Q: What does ML-r²SCAN+rVV10 with HSE06 band edges give for the I4/mcm TiSb2 (101)/F-43m BeS (110) interface, fit 2 (remark: this method failed a lab check)?
A: The electron barrier is 1.47 eV.

Q: What does ML-r²SCAN+rVV10 with HSE06 band edges give for P4/mmm NbIr(110) on Fm-3m Cs2PbCl6(110) (remark: this method failed a lab check)?
A: The electron barrier is -0.19 eV.

Q: What does ML-r²SCAN+rVV10 with HSE06 band edges give for the Im-3m Mo (110)/I222 Ag2BaSnSe4 (010) interface (remark: this method failed a lab check)?
A: The electron barrier is 0.79 eV.

Task: estimate the ML-r²SCAN+rVV10 with HSE06 band edges result for the Fm-3m Pd (111)/R-3m NaRhO2 (0001) interface (remark: this method failed a lab check).
Answer: electron barrier 2.15 eV

Q: What does ML-r²SCAN+rVV10 with HSE06 band edges give for the R-3m Bi3Se4 (0001)/C2/m MgMoO4 (110) interface (remark: this method failed a lab check)?
A: The electron barrier is 1.85 eV.

Task: estimate the ML-r²SCAN+rVV10 with HSE06 band edges result for Pm-3m FeRh(110) on R-3m CdCl2(0001) (remark: this method failed a lab check).
Answer: electron barrier 0.43 eV

Q: What does ML-r²SCAN+rVV10 with HSE06 band edges give for the Fm-3m Cu (110)/Fm-3m SrO (100) interface (remark: this method failed a lab check)?
A: The electron barrier is 1.72 eV.

Task: estimate the ML-r²SCAN+rVV10 with HSE06 band edges result for the Pm-3m HfRu (110)/I-42d MgGeP2 (100) interface (remark: this method failed a lab check).
Answer: electron barrier 1.07 eV

Task: estimate the ML-r²SCAN+rVV10 with HSE06 band edges result for the Pm-3m HoTl (100)/I4/mmm Ca4P2O (001) interface (remark: this method failed a lab check; 4f levels left out).
Answer: electron barrier -0.04 eV

Q: What does ML-r²SCAN+rVV10 with HSE06 band edges give for the P4_2/mnm IrO2 (100)/P-4m2 HgCdTe2 (100) [zincblende (110)] interface (remark: this method failed a lab check)?
A: The electron barrier is -0.13 eV.

Q: What does ML-r²SCAN+rVV10 with HSE06 band edges give for the P6_3/mmc Mo2GaC (0001)/I-42m Ag2BaGeS4 (100) interface (remark: this method failed a lab check)?
A: The electron barrier is 1.13 eV.

Task: estimate the ML-r²SCAN+rVV10 with HSE06 band edges result for the Fm-3m Ag (110)/I4_1/a ZrGeO4 (001) interface (remark: this method failed a lab check).
Answer: electron barrier 1.05 eV

Task: estimate the ML-r²SCAN+rVV10 with HSE06 band edges result for P63/mmc Co(0001) on P-3m1 SrMg2As2(0001) (remark: this method failed a lab check).
Answer: electron barrier 0.52 eV

Task: estimate the ML-r²SCAN+rVV10 with HSE06 band edges result for the P6_3/mmc Ti2GaN (0001)/I-4 ZnGa2Se4 (001) interface (remark: this method failed a lab check).
Answer: electron barrier 0.91 eV

Q: What does ML-r²SCAN+rVV10 with HSE06 band edges give for the P6_3/mmc Ru (0001)/P-3m1 CaO2H2 (0001) interface, fit 2 (remark: this method failed a lab check)?
A: The electron barrier is 3.41 eV.

Q: What does ML-r²SCAN+rVV10 with HSE06 band edges give for the P6/mmm NdGa2 (10-11)/P-4m2 AlInAs2 (001) [zincblende (100)] interface (remark: this method failed a lab check; 4f levels left out)?
A: The electron barrier is 0.59 eV.